Q: What does ML-r2SCAN+rVV10 with HSE06 band edges give for the BiVO4 (010) (C2/c)/Sb2S3 (100) (Pnma) heterojunction?
A: The valence offset (film less substrate) is -1.8 eV.

Task: estimate the ML-r2SCAN+rVV10 with HSE06 band edges result for the MoS2 (0001) (R3m)/AlF3 (0001) (R-3c) heterojunction.
Answer: valence offset (film less substrate) 7.0 eV

Task: estimate the ML-r2SCAN+rVV10 with HSE06 band edges result for the KZnF3 (110) (Pm-3m)/BaSnO3 (110) (Pm-3m) heterojunction.
Answer: valence offset (film less substrate) -1.3 eV

Q: What does ML-r2SCAN+rVV10 with HSE06 band edges give for the GeTe (111) (Fm-3m)/BaMg2P2 (0001) (P-3m1) heterojunction?
A: The valence offset (film less substrate) is 1.0 eV.

Q: What does ML-r2SCAN+rVV10 with HSE06 band edges give for the Ba3P4 (110) (Fdd2)/MgBr2 (0001) (P-3m1) heterojunction?
A: The valence offset (film less substrate) is 4.6 eV.

Task: estimate the ML-r2SCAN+rVV10 with HSE06 band edges result for the CuAlTe2 (110) (I-42d)/GaAs (110) (F-43m) heterojunction.
Answer: valence offset (film less substrate) -0.1 eV

Q: What does ML-r2SCAN+rVV10 with HSE06 band edges give for the Na2HgO2 (001) (I4/mmm)/SiGe (110) (F-43m) heterojunction?
A: The valence offset (film less substrate) is -0.6 eV.

Task: estimate the ML-r2SCAN+rVV10 with HSE06 band edges result for the Mg2Si (111) (Fm-3m)/CdS (10-10) (P63mc) heterojunction.
Answer: valence offset (film less substrate) 1.7 eV